Estimated by a model fitted to DFT

[surrogate r2SCAN+rVV10] P42/mnm MoO2(101) on R3m Sb2TeSe2(0001) (remark: this method failed a lab check: work of separation): ideal work of separation = 0.54 J/m²
[surrogate r2SCAN+rVV10] P3121 Se(10-10) on P63/mmc CuScO2(11-20): ideal work of separation = 0.56 J/m²
[surrogate r2SCAN+rVV10] monoclinic Pt6Si5(001) on top of tetragonal LuVO4(100) (remark: this method failed a lab check: work of separation): ideal work of separation = 1.13 J/m²
[surrogate r2SCAN+rVV10] scheelite-structured HfGeO4(112)/Ca(001) interface (remark: this method failed a lab check: a work of adhesion's change between two substrates): ideal work of separation = 2.72 J/m²
[surrogate r2SCAN+rVV10] orthorhombic YGe3(021) on top of fcc Cu(100): ideal work of separation = 2.3 J/m²
[surrogate r2SCAN+rVV10] Fm-3m LaSe(100) on Im-3m Na(110): ideal work of separation = 0.42 J/m²
[surrogate r2SCAN+rVV10] Im-3m Ta(110) on Pm-3m HoMg(100): ideal work of separation = 2.94 J/m²
[surrogate r2SCAN+rVV10] cubic Laves phase MgCu2(100) on top of cubic BAs(110) (remark: this method failed a lab check: work of separation): ideal work of separation = 2.19 J/m²